Output of a DFT surrogate for known or invented materials:

We ran ML-r²SCAN on AgMo in contact with amorphous ZrO2, with 7 interfacial O atoms per nm² (remark: a learned potential made the glass; this method failed a lab check) and found that its effective gate work function φm,eff is 4.84 eV. We ran ML-r²SCAN on CdTa in contact with amorphous ZrO2 (remark: a learned potential made the glass; this method failed a lab check) and found that its effective gate work function φm,eff is 3.82 eV.